A fitted model's guesses.

Formula; Space group; Case; Method; Remark; Result
Si2(ThN2)N2; Aea2; neutral N-site vacancy, nitrogen chemical potential at its upper limit; ML-r²SCAN; -; formation energy 4.4 eV
Cd2Ge2As3P; C2; Nd atom occupying a Cd lattice site, at the defect's most favorable μ limit; ML-r2SCAN+rVV10 with HSE06 band edges; further charges may be stable; formation energy with the Fermi level at midgap 2.0 eV
amorphous 71SiO2–16SrO–13TiO2 (mol%); -; -; ML-r²SCAN; a learned potential made the glass; energy of formation -3.0 eV atom⁻¹
amorphous SiO2/HfO2 with a mixed-oxide dipole layer (50% Mo, 50% V); -; -; ML-r²SCAN; "a learned potential made the glass; this method failed a lab check; the HfO2 is largely crystalline"; threshold voltage shift -0.25 V
RaSnN2; Cmce; (010) surface; ML-r²SCAN; -; ionisation energy 2.2 eV
ZrV2O4; Fd-3m; Zr and V on each other's sites, charge: 0; ML-r2SCAN+U; -; formation energy of a close antisite pair 1.3 eV
a-Al0.53Si0.47O1.116N0.413; -; -; an ML model of a learned potential; -; density (d) 2.8 g/cm³
Pu2Hf6ZrN12; Cmc21; -; ML-HSE06; -; estimated energy gap 1.0 eV
a-As19Ge29Si18S34; -; -; ML-r2SCAN+rVV10; a learned potential made the glass; Young's modulus 36 GPa
Mg(NO3)2; P-3m1; (0001) facet; ML-r²SCAN; -; γ_surf 0.2 J m-2
NaSi5As2; C2/m; Na on the Si site, at the defect's most favorable μ limit; ML-r2SCAN with HSE06 band edges; further charges may be stable; formation energy with the Fermi level at midgap 2.2 eV
1L ZrSe2 contacted by Ir(111); -; -; ML-r2SCAN+rVV10; -; energy per unit area to separate the interface into unrelaxed slabs 1.4 J m-2
GaP0.875As0.125/Al0.25Ga0.75As0.125P0.875 interface, strained to Al0.125Ga0.875P (110); -; -; ML-HSE06+SOC; this method failed a lab check; E_v(GaAs0.125P0.875) - E_v(Al0.25Ga0.75As0.125P0.875) 0.1 eV
K2Y2USe6; C2/m; -; ML-r2SCAN+rVV10; -; estimated energy gap 0.9 eV
SrSi6N8(010) with an Au(111) overlayer; -; -; ML-r2SCAN+rVV10 with HSE06 band edges; this method failed a lab check; n-SBH 2.9 eV
Y6Zn8FeAg2Pd8; Cmmm; -; ML-r²SCAN; -; shear modulus of elasticity 35 GPa